Machine-learning estimates, not calculations

Cmcm FeAl6(001) on R-3m Ge4As2Te7(0001) by ML-r2SCAN+rVV10 (remark: this method failed a lab check: work of separation) => work of separation (WoS) 0.99 J/m2
rock-salt GdSb(100) on top of cubic LaPd$_{3}$(111) by ML-r2SCAN+rVV10 => work of separation (WoS) 1.96 J/m2
tetragonal Nb$_{5}$Ge$_{3}$(110) on top of hexagonal WC(11-20) by ML-r2SCAN+rVV10 => work of separation (WoS) 4.85 J/m2
tetragonal LaOF(001) on top of trigonal La$_{2}$O$_{3}$(0001) by ML-r2SCAN+rVV10 => work of separation (WoS) 1.15 J/m2
orthorhombic Y$_{4}$C$_{5}$(110) on top of rhombohedral RbLuO$_{2}$(10-14) by ML-r2SCAN+rVV10 (remark: this method failed a lab check: work of separation) => work of separation (WoS) 0.84 J/m2
cubic FeCo(110) on top of trigonal BaMg$_{2}$Bi$_{2}$(10-11) by ML-r2SCAN+rVV10 (remark: this method failed a lab check: work of separation) => work of separation (WoS) 1.55 J/m2
tetragonal CuAl$_{2}$(101) on top of chalcopyrite AgInTe$_{2}$(110) by ML-r2SCAN+rVV10 (remark: this method failed a lab check: work of separation) => work of separation (WoS) 1.02 J/m2
hexagonal InGaO$_{3}$(0001) on top of tetragonal BaMoO$_{4}$(101) by ML-r2SCAN+rVV10 => work of separation (WoS) 0.62 J/m2